These calculated values have been blurred a little, so none is exact

Crystal, Symmetry, Case, Method, Remark, Result
wurtzite GaN, #186, Ca_Ga–C_Ga, approximate hybrid DFT (HSE06), -, transition level above valence band (+1/0) 0.61 eV
4H-SiC, -, C_Si–B_Si, approximate hybrid DFT (HSE06), -, transition level above valence band (+1/0) 0.85 eV
monoclinic ZrO2, #14, Ta_Zr–Ga_Zr, approximate hybrid DFT (HSE06), -, transition level below conduction band (+1/0) 4.39 eV
bixbyite In2O3, #206, Ge_In–C_O, approximate hybrid DFT (HSE06), -, binding energy (positive if they attract) (C_O(+2) + Ge_In(+1) → C_O–Ge_In(+3)) 0.87 eV
Ge-I, -, O_i–S_Ge, approximate hybrid DFT (HSE06), at or just beyond a band edge in HSE06, transition level above valence band (0/-1) 0.68 eV
monoclinic HfO2, -, Ti_Hf–Si_Hf, approximate hybrid DFT (HSE06), some electrons of Si_Hf–Ti_Hf(-3) may be the host's own; Si_Hf–Ti_Hf(-4) may not be converged, transition level above valence band (-3/-4) 5.35 eV
w-AlN, -, Sc_Al–S_N, approximate hybrid DFT (HSE06), -, binding energy (positive if they attract) (Fermi level at the valence band's top) 0.05 eV
c-BN, -, H_i–Be_B, approximate hybrid DFT (HSE06), -, binding energy (positive if they attract) (Be_B(-1) + H_i(-1) → Be_B–H_i(-2)) -0.34 eV
MgO, Fm-3m, "Au migration by the interstitial mechanism, rock-salt, charge +1", approximate hybrid DFT (HSE06), -, migration barrier (in all three dimensions) 0.57 eV
α-quartz SiO2, #154, P_Si–B_Si, approximate hybrid DFT (HSE06), -, transition level above valence band (+1/0) 0.66 eV
ordered Hf0.5Zr0.5O2, #7, "Y_Zr–La_Hf, ordered alloy structure", approximate hybrid DFT (HSE06), the host may rearrange around La_Hf–Y_Zr(+2); the host may rearrange around La_Hf–Y_Zr(+1), transition level above valence band (+2/+1) 0.28 eV
corundum (Al2O3), -, Cl_O–Ca_Al, approximate hybrid DFT (HSE06), -, binding energy (positive if they attract) (Ca_Al(-1) + Cl_O(+1) → Ca_Al–Cl_O(0)) 1.11 eV